bilayer AgAlP$_2$Se$_6$; ML-r2SCAN+rVV10 (remark: this method failed a lab check); work of adhesion (W$_{ad}$) 0.257 J m⁻²
bilayer BiS$_2$; ML-r2SCAN+rVV10 (remark: this method failed a lab check); work of adhesion (W$_{ad}$) 0.374 J m⁻²
bilayer LuPS$_4$; ML-r2SCAN+rVV10 (remark: this method failed a lab check); work of adhesion (W$_{ad}$) 0.228 J m⁻²
bilayer TaPdTe$_5$; ML-r2SCAN+rVV10 (remark: this method failed a lab check); work of adhesion (W$_{ad}$) 0.351 J m⁻²
bilayer InGeTe3; ML-r2SCAN+rVV10 (remark: this method failed a lab check); work of adhesion (W$_{ad}$) 0.264 J m⁻²
bilayer TeS$_2$; ML-r2SCAN+rVV10 (remark: this method failed a lab check); work of adhesion (W$_{ad}$) 0.276 J m⁻²
bilayer WO3; ML-r2SCAN+rVV10 (remark: this method failed a lab check); work of adhesion (W$_{ad}$) 0.423 J m⁻²
bilayer SAt2 (group 166); ML-r2SCAN+rVV10 (remark: this method failed a lab check); work of adhesion (W$_{ad}$) 0.235 J m⁻²
bilayer YOBr; ML-r2SCAN+rVV10 (remark: this method failed a lab check); work of adhesion (W$_{ad}$) 0.242 J m⁻²
bilayer Au$_2$Se$_3$O$_{10}$; ML-r2SCAN+rVV10 (remark: this method failed a lab check); work of adhesion (W$_{ad}$) 0.396 J m⁻²
bilayer PtTe; ML-r2SCAN+rVV10 (remark: this method failed a lab check); work of adhesion (W$_{ad}$) 0.712 J m⁻²
bilayer TaOCl$_2$; ML-r2SCAN+rVV10 (remark: this method failed a lab check); work of adhesion (W$_{ad}$) 0.227 J m⁻²
bilayer TaOF3; ML-r2SCAN+rVV10 (remark: this method failed a lab check); work of adhesion (W$_{ad}$) 0.387 J m⁻²
bilayer Zr$_5$P$_2$Te$_4$; ML-r2SCAN+rVV10 (remark: this method failed a lab check); work of adhesion (W$_{ad}$) 0.381 J m⁻²
bilayer TaFe$_2$Te$_3$; ML-r2SCAN+rVV10 (remark: this method failed a lab check); work of adhesion (W$_{ad}$) 0.340 J m⁻²
bilayer NiGa$_2$Te$_4$; ML-r2SCAN+rVV10 (remark: this method failed a lab check); work of adhesion (W$_{ad}$) 0.284 J m⁻²
bilayer Nb$_2$CuS$_4$; ML-r2SCAN+rVV10 (remark: this method failed a lab check); work of adhesion (W$_{ad}$) 0.404 J m⁻²
bilayer CaBr$_2$; ML-r2SCAN+rVV10 (remark: this method failed a lab check); work of adhesion (W$_{ad}$) 0.173 J m⁻²
bilayer NbCoTe3; ML-r2SCAN+rVV10 (remark: this method failed a lab check); work of adhesion (W$_{ad}$) 0.344 J m⁻²
bilayer WTeSe; ML-r2SCAN+rVV10 (remark: this method failed a lab check); work of adhesion (W$_{ad}$) 0.343 J m⁻²
bilayer CrGeTe$_3$; ML-r2SCAN+rVV10 (remark: this method failed a lab check); work of adhesion (W$_{ad}$) 0.286 J m⁻²
bilayer HfTeS; ML-r2SCAN+rVV10 (remark: this method failed a lab check); work of adhesion (W$_{ad}$) 0.278 J m⁻²
bilayer Mn$_3$S$_4$; ML-r2SCAN+rVV10 (remark: this method failed a lab check); work of adhesion (W$_{ad}$) 0.434 J m⁻²
bilayer TaSe$_2$I$_2$; ML-r2SCAN+rVV10 (remark: this method failed a lab check); work of adhesion (W$_{ad}$) 0.233 J m⁻²
bilayer AgInP$_2$Se$_6$; ML-r2SCAN+rVV10 (remark: this method failed a lab check); work of adhesion (W$_{ad}$) 0.266 J m⁻²
bilayer TaTe$_2$; ML-r2SCAN+rVV10 (remark: this method failed a lab check); work of adhesion (W$_{ad}$) 0.413 J m⁻²
bilayer Pd3Pb2Te2; ML-r2SCAN+rVV10 (remark: this method failed a lab check); work of adhesion (W$_{ad}$) 0.572 J m⁻²
bilayer SbBiTe$_3$; ML-r2SCAN+rVV10 (remark: this method failed a lab check); work of adhesion (W$_{ad}$) 0.307 J m⁻²
bilayer SbI$_3$; ML-r2SCAN+rVV10 (remark: this method failed a lab check); work of adhesion (W$_{ad}$) 0.192 J m⁻²
bilayer SrAsSe$_3$; ML-r2SCAN+rVV10 (remark: this method failed a lab check); work of adhesion (W$_{ad}$) 0.272 J m⁻²
bilayer MoZnSeO$_6$; ML-r2SCAN+rVV10 (remark: this method failed a lab check); work of adhesion (W$_{ad}$) 0.497 J m⁻²
bilayer MoNCl$_3$; ML-r2SCAN+rVV10 (remark: this method failed a lab check); work of adhesion (W$_{ad}$) 0.161 J m⁻²